ML estimates for known or invented materials (not calculations)

crystal	space group	method	result
C24H16F4I2O4	P-1	ML-r2SCAN+rVV10 shifted to the HSE06 gap	double refraction at long wavelengths 0.5
LaLiTe2	R-3m	ML-r2SCAN+rVV10	Debye temperature 183 K